Surrogate-model predictions

Formula  Method  Remark  Work of separation [J/m²]
Ru2Si(100) (Pnma) on Co2FeAl(110) (Fm-3m)  surrogate r2SCAN+rVV10  -  3.96
TbTe(100) (Fm-3m) on BaTiO3(010) (Amm2)  surrogate r2SCAN+rVV10  this method failed a lab check: work of separation  0.95
NiAl(111) (Pm-3m) on ScNi2(111) (Fd-3m)  surrogate r2SCAN+rVV10  -  3.75
LaTe(100) (Fm-3m) on SrPd5(10-10) (P6/mmm)  surrogate r2SCAN+rVV10  -  2.72
Nb3Au(110) (Pm-3n) on Cu(111) (Fm-3m)  surrogate r2SCAN+rVV10  -  3.82
CrB4(001) (Pnnm) on ZnS(110) (F-43m)  surrogate r2SCAN+rVV10  this method failed a lab check: work of separation  1.42
Y(0001)/LiAlO2(100)  surrogate r2SCAN+rVV10  this method failed a lab check: a work of adhesion's change between two substrates  0.74
CoSi(110) (P2_13) on Ta2Ni(110) (I4/mcm)  surrogate r2SCAN+rVV10  -  4.89